At the ML-r2SCAN+rVV10 level, Nb(110) on WB(112) (remark: this method failed a lab check) shows a contact angle (CA) of 19 °.

At the ML-r2SCAN+rVV10 level, Pt(111) on MgAl<sub>2</sub>O<sub>4</sub>(001) (remark: this method failed a lab check) shows a contact angle (CA) of 124 °.

According to ML-r2SCAN+rVV10, Pd(111) on Na<sub>2</sub>O(111) (remark: this method failed a lab check) has a contact angle (CA) of 127 °.

At the ML-r2SCAN+rVV10 level, Cu(001) on TiN(110) (rock salt structure) (remark: this method failed a lab check) shows a contact angle (CA) of 68 °.

According to ML-r2SCAN+rVV10, Y(0001) on MgF2(101) (rutile structure) (remark: this method failed a lab check) has a contact angle (CA) of 96 °.

At the ML-r2SCAN+rVV10 level, Cu3Au(111) on Sc2Si2O7(110) (thortveitite structure) (remark: this method failed a lab check) shows a contact angle (CA) of 126 °.

At the ML-r2SCAN+rVV10 level, Ce(001) on GaPO<sub>4</sub>(01−12) (remark: this method failed a lab check) shows a contact angle (CA) of 58 °.

According to ML-r2SCAN+rVV10, CuAu(101) on Sr<sub>2</sub>TiO<sub>4</sub>(001) (remark: this method failed a lab check) has a contact angle (CA) of 110 °.

At the ML-r2SCAN+rVV10 level, K(110) on TaC(001) (remark: this method failed a lab check) shows a contact angle (CA) of 0 °.

According to ML-r2SCAN+rVV10, Y(0001) on Co-terminated CoSi(111) (remark: this method failed a lab check) has a contact angle (CA) of 0 °.

At the ML-r2SCAN+rVV10 level, Cu(001) on β-gallia-type Ga<sub>2</sub>O<sub>3</sub>(100) (remark: this method failed a lab check) shows a contact angle (CA) of 124 °.

According to ML-r2SCAN+rVV10, Al<sub>3</sub>Sc(111) on LaGaO<sub>3</sub>(120) (remark: this method failed a lab check) has a contact angle (CA) of 91 °.

At the ML-r2SCAN+rVV10 level, V(110) on InTaO<sub>4</sub>(010) (remark: this method failed a lab check) shows a contact angle (CA) of 87 °.

At the ML-r2SCAN+rVV10 level, Nb(110) on PtSi(011) (remark: this method failed a lab check) shows a contact angle (CA) of 62 °.

According to ML-r2SCAN+rVV10, Pb(111) on NaF(110) (remark: this method failed a lab check) has a contact angle (CA) of 105 °.

According to ML-r2SCAN+rVV10, Ru(0001) on rutile-type TiO<sub>2</sub>(101) (remark: this method failed a lab check) has a contact angle (CA) of 117 °.

At the ML-r2SCAN+rVV10 level, Ta(110) on CaWO<sub>4</sub>(001) (remark: this method failed a lab check) shows a contact angle (CA) of 109 °.

According to ML-r2SCAN+rVV10, CuAu(101) on ZrN(001) (rock salt structure) (remark: this method failed a lab check) has a contact angle (CA) of 48 °.

At the ML-r2SCAN+rVV10 level, Bi(0001) on La2O3(0001) (A-type sesquioxide structure) (remark: this method failed a lab check) shows a contact angle (CA) of 86 °.

According to ML-r2SCAN+rVV10, Ir(001) on W2B(101) (CuAl2 structure) (remark: this method failed a lab check) has a contact angle (CA) of 46 °.

According to ML-r2SCAN+rVV10, Fe(110) on CaWO<sub>4</sub>(112) (remark: this method failed a lab check) has a contact angle (CA) of 129 °.

At the ML-r2SCAN+rVV10 level, CoAl(110) on Pd<sub>2</sub>Si(11−21) (remark: this method failed a lab check) shows a contact angle (CA) of 75 °.

At the ML-r2SCAN+rVV10 level, Ga(010) on Ta<sub>2</sub>C(0001) (remark: this method failed a lab check) shows a contact angle (CA) of 0 °.

According to ML-r2SCAN+rVV10, CuPd(110) on TaN-ended Ta2N(10−11) (ε-Fe2N structure) (remark: this method failed a lab check) has a contact angle (CA) of 56 °.